| Formula | Space group | Case | Theory | Remark | Result |
|---|---|---|---|---|---|
| Fe$_2$B(001)/AlP(111)A contact | - | - | ML-r2SCAN+rVV10 with HSE06 band edges | this method failed a lab check | n-type SBH 0.78 eV |
| Nb4AuC3 | P63/mmc | neutral C vacancy, C-rich | ML-DFT (r2SCAN) | - | ΔE$_f$ 1.11 eV |
| Ca$_5$Au$_3$ deposited on AlGaN$_2$(0001) | - | - | ML-r2SCAN with HSE06 band edges | this method failed a lab check | n-type SBH 1.31 eV |
| ZrSe$_3$(101)/monoclinic HfO$_2$(10-1) stack | - | - | ML-r2SCAN+rVV10 | this method failed a lab check | work of separation per unit area 0.67 J/m² |